Learned estimates of DFT results (not simulated directly)

1. In0.4375Ga0.5625As0.4375Sb0.5625/AlSb, strained to GaSb (001): ML-HSE06 with spin–orbit coupling (remark: this method failed a lab check) Ec(AlSb) - Ec(In0.4375Ga0.5625As0.4375Sb0.5625) 0.95 eV
2. GaAs/In0.1875Al0.8125As0.5Sb0.5 on ZnS0.25Te0.75(110): ML-HSE06 with spin–orbit coupling (remark: this method failed a lab check) Ec(In0.1875Al0.8125As0.5Sb0.5) - Ec(GaAs) 0.83 eV
3. In0.5Ga0.5As/In0.125Al0.625Ga0.25As0.5Sb0.5, strained to GaSb (001): ML-HSE06 with spin–orbit coupling (remark: this method failed a lab check) Ec(In0.125Al0.625Ga0.25As0.5Sb0.5) - Ec(In0.5Ga0.5As) 0.97 eV
4. In0.375Al0.625Sb/In0.375Al0.625As0.375Sb0.625, strained to GaSb (001): ML-HSE06 with spin–orbit coupling (remark: this method failed a lab check) Ec(In0.375Al0.625As0.375Sb0.625) - Ec(In0.375Al0.625Sb) -0.29 eV
5. In0.125Ga0.875As/In0.3125Ga0.6875As, strained to InP (110): ML-HSE06 with spin–orbit coupling (remark: this method failed a lab check) Ec(In0.3125Ga0.6875As) - Ec(In0.125Ga0.875As) -0.01 eV
6. Si/Si0.78125Ge0.21875, strained to GaAs (110): ML-HSE06 with spin–orbit coupling (remark: this method failed a lab check) Ec(Si0.78125Ge0.21875) - Ec(Si) 0.13 eV
7. GaSb/In0.0625Al0.9375As0.375Sb0.625, strained to In0.75Al0.25As (001): ML-HSE06 with spin–orbit coupling (remark: this method failed a lab check) Ec(In0.0625Al0.9375As0.375Sb0.625) - Ec(GaSb) 0.10 eV
8. In0.6875Ga0.3125Sb/In0.75Ga0.25Sb, strained to In0.75Al0.25Sb (110): ML-HSE06 with spin–orbit coupling (remark: this method failed a lab check) Ec(In0.75Ga0.25Sb) - Ec(In0.6875Ga0.3125Sb) 0.03 eV
9. InSb/Al0.875Ga0.125Sb, strained to GaAs0.0625Sb0.9375 (001): ML-HSE06 with spin–orbit coupling (remark: this method failed a lab check) Ec(Al0.875Ga0.125Sb) - Ec(InSb) 0.58 eV
10. In0.4375Ga0.5625As/AlAs0.4375P0.5625, strained to GaAs0.5P0.5 (001): ML-HSE06 with spin–orbit coupling (remark: this method failed a lab check) Ec(AlAs0.4375P0.5625) - Ec(In0.4375Ga0.5625As) 0.09 eV
11. Si0.0625Ge0.9375/Si0.53125Ge0.46875 on GaAs(110): ML-HSE06 with spin–orbit coupling (remark: this method failed a lab check) Ec(Si0.53125Ge0.46875) - Ec(Si0.0625Ge0.9375) -0.15 eV
12. Al0.5Ga0.5As0.4375Sb0.5625/Al0.375Ga0.625As0.0625Sb0.9375, strained to InP (001): ML-HSE06 with spin–orbit coupling (remark: this method failed a lab check) Ec(Al0.375Ga0.625As0.0625Sb0.9375) - Ec(Al0.5Ga0.5As0.4375Sb0.5625) -0.04 eV
13. In0.125Ga0.875As/InAs0.8125P0.1875, strained to In0.0625Ga0.9375As (001): ML-HSE06 with spin–orbit coupling (remark: this method failed a lab check) Ec(InAs0.8125P0.1875) - Ec(In0.125Ga0.875As) -0.33 eV
14. AlSb/AlAs0.375Sb0.625, strained to ZnTe (110): ML-HSE06 with spin–orbit coupling (remark: this method failed a lab check) Ec(AlAs0.375Sb0.625) - Ec(AlSb) -0.07 eV
15. In0.125Al0.125Ga0.75N/GaN on In0.3125Al0.6875N(0001): ML-HSE06 with spin–orbit coupling (remark: this method failed a lab check) Ec(GaN) - Ec(In0.125Al0.125Ga0.75N) 0.15 eV
16. In0.75Ga0.25As/AlAs0.0625Sb0.9375, strained to InAs (001): ML-HSE06 with spin–orbit coupling (remark: this method failed a lab check) Ec(AlAs0.0625Sb0.9375) - Ec(In0.75Ga0.25As) 1.35 eV